# A fitted model's guesses

ML-r2SCANh predicts that Mg₄MnCd₄HgSe₁₀ (I-4m2, tetragonal) (remark: without LO-TO splitting) has a highest-frequency Γ mode without LO–TO splitting of 299 cm-1.
ML-r2SCANh predicts that BaCaSmBiO₆ (P2₁, monoclinic) (remark: without LO-TO splitting) has a highest-frequency Γ mode without LO–TO splitting of 660 cm-1.
ML-r²SCAN predicts that SrCaNBr (R3m, rhombohedral) (remark: without LO-TO splitting) has a highest-frequency Γ mode without LO–TO splitting of 426 cm-1.
ML-r²SCAN predicts that La3Sn20Ir6Pd4 (P3m1) (remark: without LO-TO splitting) has a highest-frequency Γ mode without LO–TO splitting of 210 cm-1.
ML-r²SCAN predicts that Ba₃Fe₂F₁₂ (R-3, rhombohedral) (remark: without LO-TO splitting) has a highest-frequency Γ mode without LO–TO splitting of 546 cm-1.
ML-r²SCAN gives BaCaPoTeO₇ (P-1, triclinic) (remark: without LO-TO splitting) a highest-frequency Γ mode without LO–TO splitting of 694 cm-1.
ML-r²SCAN gives Ga2TaO3 (P21/c) (remark: without LO-TO splitting) a highest-frequency Γ mode without LO–TO splitting of 735 cm-1.
ML-r²SCAN predicts that Lu(OH)₂Cl (P2₁/m, monoclinic) (remark: without LO-TO splitting) has a highest-frequency Γ mode without LO–TO splitting of 3775 cm-1.
ML-r²SCAN gives Zn₂Co₂TeSe₂S (C2/m, monoclinic) (remark: without LO-TO splitting) a highest-frequency Γ mode without LO–TO splitting of 308 cm-1.
ML-r2SCAN+U gives Ba₇Mn₄O₁₅ (P2₁/c, monoclinic) (remark: without LO-TO splitting) a highest-frequency Γ mode without LO–TO splitting of 735 cm-1.
ML-r2SCAN+rVV10 predicts that BiGeTe3 (P-31m) (remark: without LO-TO splitting) has a highest-frequency Γ mode without LO–TO splitting of 289 cm-1.
ML-r2SCANh gives LiSrBeO(BO₃) (P31c, trigonal) (remark: without LO-TO splitting) a highest-frequency Γ mode without LO–TO splitting of 1289 cm-1.
ML-r2SCAN+rVV10 gives Cs₃Tl₂Br₉ (P-3m1, trigonal) (remark: without LO-TO splitting) a highest-frequency Γ mode without LO–TO splitting of 188 cm-1.
ML-r²SCAN gives Cd₃FeN₃ (Cm, monoclinic) (remark: without LO-TO splitting) a highest-frequency Γ mode without LO–TO splitting of 711 cm-1.
ML-r²SCAN gives Sn₃W(PS₄)₆ (R3, rhombohedral) (remark: without LO-TO splitting) a highest-frequency Γ mode without LO–TO splitting of 612 cm-1.
ML-r²SCAN predicts that In₂NbO₅ (Pnma, orthorhombic) (remark: without LO-TO splitting) has a highest-frequency Γ mode without LO–TO splitting of 797 cm-1.